Machine-learning estimates, not calculations

formula  method  remark  W_sep [J/m²]
Fm-3m PrH2(111) on P21/m TaSe3(001)  surrogate r2SCAN+rVV10  -  1.51
BaZrO3(100) on top of NbFeSb(100)  surrogate r2SCAN+rVV10  -  1.57
Ta2Si(112) on top of TeO3(0001)  surrogate r2SCAN+rVV10  this method failed a lab check: work of separation  7.32
NiAl(110) on TiO2(110) (rutile structure)  surrogate r2SCAN+rVV10  this method failed a lab check: a work of adhesion's change between two substrates  1.32
MnPd(001) on top of Y2BiO2(001)  surrogate r2SCAN+rVV10  -  2.97
Au(001)/YSi(111) stack  surrogate r2SCAN+rVV10  this method has passed no lab check, and failed one on pairs that react  2.5
MgAu(110) on top of TlBr(110)  surrogate r2SCAN+rVV10  this method failed a lab check: work of separation  0.66
hexagonal C(0001) on top of HoHg(100)  surrogate r2SCAN+rVV10  -  1.4
Pnma ZrGe(010) on Pm-3m PrCd(100)  surrogate r2SCAN+rVV10  -  2.29
Ni3Si(100) on top of Bi2SiO5(100)  surrogate r2SCAN+rVV10  this method failed a lab check: work of separation  2.08
Si(110) on top of BaO(100)  surrogate r2SCAN+rVV10  -  1.1
Co2FeGa(100) on top of PrBr3(10-11)  surrogate r2SCAN+rVV10  this method failed a lab check: work of separation  0.79